Compound; Space group; Method; Result
Ni3V2O8; I4/mcm; ML-DFT (r2SCAN); mean linear CTE at 300 K 7 10⁻⁶/K
Fe4CuGa2; R-3m; ML-r2SCAN, quasi-harmonic to first order; average linear CTE at 300 K (r2SCAN) 15 10⁻⁶/K
Zn2HgSeN2O3; P42/mbc; ML-r2SCAN+rVV10, quasi-harmonic to first order; average linear CTE at 300 K (r2SCAN) 6 10⁻⁶/K
Mg12Al2InAg6; R-3m; ML-r2SCAN, quasi-harmonic to first order; average linear CTE at 300 K (r2SCAN) 19 10⁻⁶/K
MgInGaS4; Imma; ML-r2SCAN+rVV10, quasi-harmonic to first order; average linear CTE at 300 K (r2SCAN) 9 10⁻⁶/K
Cd2LiGe; P-6m2; ML-r2SCAN, quasi-harmonic to first order; average linear CTE at 300 K (r2SCAN) 27 10⁻⁶/K
Rb3Ti3Mo3O13; Cm; ML-DFT (r2SCAN); mean linear CTE at 300 K 7 10⁻⁶/K
Na2O; Fm-3m; ML-DFT (r2SCAN); mean linear CTE at 300 K 25 10⁻⁶/K
PtGe2O6; P4_2/mnm; ML-r2SCAN, quasi-harmonic to first order; average linear CTE at 300 K (r2SCAN) 4 10⁻⁶/K
ZrP2; P6/mmm; ML-DFT (r2SCAN); mean linear CTE at 300 K 9 10⁻⁶/K
Ba10As3P6; P2_1/m; ML-r2SCAN+rVV10, quasi-harmonic to first order; average linear CTE at 300 K (r2SCAN) 14 10⁻⁶/K
Ag4Zn; I4/m; ML-r2SCAN, quasi-harmonic to first order; average linear CTE at 300 K (r2SCAN) 22 10⁻⁶/K